Machine-learning estimates, not calculations

surrogate hybrid DFT (HSE06) run on monoclinic HfO2 in P21/c, Li on Hf's site next to interstitial Li finished: binding energy of the complex ((Li_Hf-Liᵢ) (q = -2) from Li_Hf (q = -3) + Liᵢ (q = +1), positive = bound) = 1.87 eV
ML-predicted hybrid DFT (HSE06) run on 4H-silicon carbide, P–N complex (PSi–NSi) (remark: shallow levels aren't counted) finished: (+1/0) thermodynamic transition level above the valence band edge = 1.89 eV
ML-estimated hybrid DFT (HSE06) run on monoclinic zirconia in P2₁/c, no. 14, Fe–Ti complex (Feᵢ–Ti_Zr) (remark: shallow levels aren't counted) finished: (0/-1) thermodynamic transition level above the valence band edge = 4.07 eV
ML-hybrid DFT (HSE06) run on wurtzite GaN in P63mc, P on N's site next to interstitial Mn finished: binding energy of the complex ((P_N-Mnᵢ) (q = 0) from P_N (q = 0) + Mnᵢ (q = 0), positive = bound) = 0.21 eV
ML-predicted hybrid DFT (HSE06) run on alpha-alumina, Co–Si complex (Coᵢ–Si_Al) finished: binding energy of the complex ((Si_Al-Coᵢ) (q = +3) from Si_Al (q = +1) + Coᵢ (q = +2), positive = bound) = -0.79 eV
ML-hybrid DFT (HSE06) run on silicon (Si), Fe diffusing interstitially, charge state +3 finished: migration barrier = 0.96 eV
surrogate hybrid DFT (HSE06) run on indium phosphide (InP), La–Be complex (LaIn–BeIn) finished: binding energy of the complex (neutral pair from neutral constituents, positive = bound) = 0.2 eV
ML-predicted hybrid DFT (HSE06) run on gallium arsenide (GaAs), vanadium interstitial neighboring a S dopant on an As site finished: binding energy of the complex ((S_As-vanadiumᵢ) (q = +2) from S_As (q = +1) + vanadiumᵢ (q = +1), positive = bound) = -0.21 eV
ML-hybrid DFT (HSE06) run on α-quartz SiO2 in P3221, Re on Si's site next to Sc on Si's site finished: binding energy of the complex ((Re_Si-Sc_Si) (q = +2) from Re_Si (q = +2) + Sc_Si (q = 0), positive = bound) = 2.13 eV
estimated hybrid DFT (HSE06) run on aluminum nitride (AlN), vacancy–P complex (VAl–PN) (remark: shallow levels aren't counted) finished: (+3/+2) thermodynamic transition level above the valence band edge = 1.5 eV
ML-predicted DFT (r2SCAN) run on germanium dioxide (GeO₂) in P4₂/mnm, no. 136, C diffusing interstitially, rutile, charge state +4 finished: migration barrier = 1.32 eV
ML-hybrid DFT (HSE06) run on β-Ga2O3 in C2/m, Ge on Ga's site next to interstitial N (remark: shallow levels aren't counted) finished: (+3/+2) thermodynamic transition level above the valence band edge = 0.91 eV
estimated hybrid DFT (HSE06) run on beta-Si3N4 in P63/m, Ge on Si's site next to interstitial C finished: binding energy of the complex ((Ge_Si-Cᵢ) (q = -1) from Ge_Si (q = 0) + Cᵢ (q = -1), positive = bound) = 0.35 eV
ML-estimated hybrid DFT (HSE06) run on cadmium telluride (CdTe), Nb–Hf complex (NbCd–HfCd) finished: binding energy of the complex ((Hf_Cd-Nb_Cd) (q = +2) from Hf_Cd (q = +2) + Nb_Cd (q = 0), positive = bound) = 0.12 eV
ML-hybrid DFT (HSE06) run on zinc-blende SiGe in F-43m, Ca on Si's site next to interstitial N, an ordered alloy (remark: shallow levels aren't counted) finished: (0/-1) thermodynamic transition level above the valence band edge = 0.34 eV
ML-predicted hybrid DFT (HSE06) run on rutile (titanium dioxide), Nb–Na complex (NbTi–NaTi) (remark: shallow levels aren't counted) finished: (0/-2) thermodynamic transition level above the valence band edge = 0.77 eV